Estimates, from a fitted model

For each compound: ML-estimated volume per atom [Å³ per atom]; ML-estimated enthalpy of formation ΔH_f [eV/at.]; ML-estimated thermal conductivity [W/(m K)]; ML-estimated bulk modulus [GPa]; ML-estimated highest phonon frequency [cm⁻¹]
Cu₂ZnO₃ | 10.36, -1.1, 4.94, 95, 582
Dy2CuH4S2O12 | 10.66, -2.0, 2.24, 62, 2698
Cs2CuSi5H7PO3 | 17.43, -0.73, 1.42, 19.4, 2294
AgLiO | 13.66, -1.1, 2.94, 61, 608
ZnAsH₄NO₄ | 10.33, -1.0, 1.25, 32.4, 2753
Hg₃GaGe₃N₇ | 13.67, 0.07, 5.3, 140, 833
EuGe₂FeO₇ | 12.57, -2.3, 3.96, 121, 901
InNaCl₄ | 27.5, -1.6, 1.10, 14.0, 309
C₂₈H₂₀N₂O₂W₂ | 10.40, 0.03, 3.56, 14.9, 3233
W₂MgCs₂S₈ | 29.0, -1.0, 0.89, 17.2, 526
Au₃SrLiN₄ | 15.73, -0.02, 3.03, 61, 1052
Y₀.₉₈Tb₀.₀₂SiPd | 18.55, -1.0, 12.4, 117, 324
HfBaP₂O₈ | 14.45, -3.2, 2.84, 61, 1197
KCrO3 | 16.02, -2.0, 2.02, 29.7, 938
RbZnSFO4 | 14.57, -2.1, 1.29, 40.9, 1224
CaNaF₃ | 13.81, -3.7, 3.66, 57, 416